Surrogate-model predictions

Formula & Symmetry & Case & Theory & Remark & Result \\
\hline
monoclinic HfO2 & - & complex formed by La substituting for Hf and Ba substituting for Hf & ML-HSE & - & binding energy (positive if they attract) (Fermi level at mid-gap) -0.08 eV \\
monoclinic ZrO2 & - & complex formed by O on the Zr site and Nb substituting for Zr & ML-estimated HSE & - & binding energy (positive if they attract) (Nb_Zr(+1) + O_Zr(+1) → Nb_Zr–O_Zr(+2)) 0.18 eV \\
SiC & F-43m & Co migration by the vacancy mechanism, 3C, on C's site, paired with a vacancy of C, charge +3 & surrogate r²SCAN & - & migration barrier 5.91 eV \\
2H-WSe2 & P6_3/mmc & complex formed by Ta substituting for W and F substituting for Se & ML-predicted HSE & - & binding energy (positive if they attract) (Fermi level at mid-gap) 0.95 eV \\
zinc-blende Si0.5Ge0.5 & F-43m & complex formed by a Li interstitial defect and a Li interstitial defect, modeled as an ordered alloy & estimated HSE & - & binding energy (positive if they attract) (Li_i(+1) + Li_i(+1) → Li_i–Li_i(+2)) -0.27 eV \\
corundum (Al2O3) & - & complex formed by a Cu interstitial defect and Cd substituting for Al & ML-predicted HSE & shallow levels aren't counted & transition level above valence band (+1/0) 3.16 eV \\
zinc-blende InP & F-43m & Cd on In's site next to Y on In's site & ML-predicted HSE & - & binding energy (positive if they attract) (Fermi level at the conduction band's bottom) 0.01 eV \\
MgO & - & complex formed by Li substituting for Mg and In substituting for Mg & estimated HSE & - & binding energy (positive if they attract) (between neutral defects) 6.18 eV \\
CdTe & - & Hf_i migration, charge state +3 & ML-r²SCAN & - & migration barrier 1.38 eV \\
rhombohedral YOF & R-3m & Sn_i migration, charge state +4 & estimated HSE & - & migration barrier 2.4 eV \\
cubic Sc2O3 & - & complex formed by Sn substituting for Sc and N substituting for O & ML-estimated HSE & - & binding energy (positive if they attract) (N_O(-1) + Sn_Sc(+1) → N_O–Sn_Sc(0)) 0.86 eV \\
Ge & - & complex formed by an O interstitial defect and a substitutional Be impurity & ML-predicted HSE & - & binding energy (positive if they attract) (Fermi level at the valence band's top) 0.5 eV \\